# A fitted model's guesses for possibly hypothetical materials (not simulated directly)

We ran ML-r²SCAN with HSE06 band edges on a Nb5Te4 contact to Si(100), with Ba segregation (remark: this method failed a lab check) and found that its ΦBn is 0.34 eV.

We ran ML-DFT (r2SCAN) on AuGaSn2 [R3m] and found that its modulus of rigidity is 16.9 GPa.